Learned estimates of DFT results for possibly hypothetical materials (not simulated directly).

[ML-r2SCAN meta-GGA] Gd-123 (gadolinium barium copper oxide): K_0 = 128 GPa
[ML-r2SCAN meta-GGA] PdFr3H5 (space group Fm-3m): K_0 = 13.3 GPa
[ML-r2SCAN meta-GGA] Pd4BiScCa2 (space group Pc): K_0 = 79 GPa
[ML-r2SCAN meta-GGA] Co3Hf2Ir2 (space group R-3m): K_0 = 197 GPa
[ML-r2SCAN meta-GGA] Sc6MgAl5 (space group Cmmm): K_0 = 76 GPa
[ML-r2SCAN meta-GGA] Al3PdCo2LaSi2 (space group Amm2): K_0 = 125 GPa
[ML-r2SCAN meta-GGA] NaAg7Ta8O24 (space group R3): K_0 = 169 GPa
[ML-r2SCAN meta-GGA] SrSbTe2Br (space group Cmcm): K_0 = 27.5 GPa
[ML-r2SCAN meta-GGA] PtHf3C (space group Cmcm): K_0 = 184 GPa
[ML-r2SCAN meta-GGA] ScF3 (space group Cmcm): K_0 = 78 GPa
[ML-r2SCAN meta-GGA] Mn3Ti3Lu3Si6N17 (space group R-3): K_0 = 190 GPa
[ML-r2SCAN meta-GGA] Au7Ag4CuAl4Sr4 (space group I-4m2): K_0 = 75 GPa
[ML-r2SCAN meta-GGA] IrCo3Ba2 (space group R-3m): K_0 = 65 GPa
[ML-r2SCAN+rVV10] Y6Zr2In2Te2S5 (space group R-3m): K_0 = 81 GPa
[ML-r2SCAN meta-GGA] Pt3Pd3Al2Zr8La4 (space group P4/mmm): K_0 = 97 GPa
[ML-r2SCAN meta-GGA] BaPr3Ga16Ag16 (space group I4/m): K_0 = 81 GPa
[ML-r2SCAN meta-GGA] SrAu4Al (space group Cmmm): K_0 = 97 GPa
[ML-r2SCAN meta-GGA] In31NbP32 (space group P-43m): K_0 = 69 GPa
[ML-r2SCAN meta-GGA] Li3ZnMo5N10 (space group C2221): K_0 = 176 GPa
[ML-r2SCAN meta-GGA] Mg2RhNiPd2Mn2 (space group P-4m2): K_0 = 133 GPa
[ML-r2SCAN meta-GGA] Cu9Ta3Y6B2O24 (space group C2/c): K_0 = 132 GPa
[ML-r2SCAN meta-GGA] Al2Zn3 (space group R-3m): K_0 = 88 GPa
[ML-r2SCAN meta-GGA] Ir2RuHf (space group P4/mmm): K_0 = 286 GPa
[ML-r2SCAN meta-GGA] Mg2Ru2Rh4Se9O3 (space group R3): K_0 = 126 GPa